Rough figures, taken from calculations and perturbed at random.

Within approximate HSE06, the metastable E_CBM - E(2+/+) for Mg on Ti's site next to a vacancy of O in tetragonal SrTiO3 (I4/mcm) (remark: sensitive to the host's soft mode; the perfect host can distort, which the reference lacks; the host may rearrange around Mg_Ti–v_O(+2)) comes to about 3.10 eV.
The table lists the approximate r2SCAN segregation energy at the most favourable site for Tc in the Ni matrix (T = 650 K) as -0.5 eV.
Using approximate r2SCAN+rVV10, we find that the separation work for cubic GaP(111)B on top of cubic C(111) is about 4.17 J m-2.
For monolayer InSe on NbN(100) (remark: the sheet didn't stay whole), the unrelaxed work of adhesion expected from approximate r2SCAN+rVV10 is 1.72 J m-2.
The short answer is that the approximate HSE06 E(2+/0) - E_VBM for an O monovacancy (V_O) in zincite (zinc(II) oxide) is about 1.84 eV.
The approximate r2SCAN (VASP, relaxed) data give the ΔE_seg (bulk reference) for the sulfur dopant replacing silicon at site 2 of atomic plane 1 (coordinated by 4 Si) at the interface between silicon and amorphous Ti0.33Si0.67, sample 4 as -1.48 eV.
As for Ti migration by the interstitial mechanism in HfO2 (Pca21, polar orthorhombic, charge +2, unpaired electrons: 2) (remark: r2SCAN's barrier changed by +0.40 eV from the smaller supercell to the larger, so it may not be converged in the cell's size; If the spin changes on the way, to 0 unpaired electrons, the barrier in r2SCAN could be as low as 2.57 eV), the ΔE_m ([0 0 1] direction) with approximate HSE06 comes out at about 2.6 eV.
In this work, the impurity energy on the gallium sublattice in the fifth atomic plane of GaN, referenced to the principal interfacial site for a substitutional Mn impurity (Al or Ga site) at the AlN/GaN(0001) interface (2D concentration of 2.85×10¹⁴ atoms per cm²) (remark: a nearly equal site gives another shift) at the approximate r2SCAN level is 0.1 eV.
The approximate r2SCAN with HSE06 band edges data give the barrier height Φ_Bp for the AlGaN2(0001)–AuSn interface (remark: this method failed its lab check) as about 2.00 eV.
